Machine-learning estimates for known or invented materials (not simulated directly).

When BiZnCl4 (space group P4/nnc, #126) is calculated with ML-r2SCAN+rVV10, the mh* is 5.1 m0.
When MoBr2Cl3 (space group P-1, #2) is calculated with ML-r2SCAN+rVV10, the mh* is 4.0 m0.
We ran ML-r2SCAN+rVV10 on Cs4CuZnP2 (space group P212121) and found that its mh* is 2.39 m0.
We ran ML-DFT-r2SCAN on Sr4Ta2O9 (space group P-3c1, #165) and found that its mh* is 8.7 m0.
When K4Y3SbSe8 (space group R-3m, #166) is calculated with ML-r2SCAN+rVV10, the mh* is 0.95 m0.
We ran ML-DFT-r2SCAN on NbSiSbPtO8 (space group P2/m, #10) and found that its mh* is 1.99 m0.
We ran ML-r2SCAN+rVV10 on Al2CdBi2Te5Se2 (space group C2) and found that its mh* is 0.71 m0.
When Ga5P3Te2S (space group Pmm2, #25) is calculated with ML-DFT-r2SCAN, the mh* is 0.48 m0.
When Ca4Mg2Be6N6O3 (space group P1, #1) is calculated with ML-DFT-r2SCAN, the mh* is 1.51 m0.
When Sr3MnBi2SeS7 (space group Pc, #7) is calculated with ML-r2SCAN+rVV10, the mh* is 1.52 m0.
When RbNa(NH2)2 (space group Pnma, #62) is calculated with ML-r2SCAN+rVV10, the mh* is 3.5 m0.
When C10H6N8 (space group P21/c, #14) is calculated with ML-r2SCAN+rVV10, the mh* is 6.3 m0.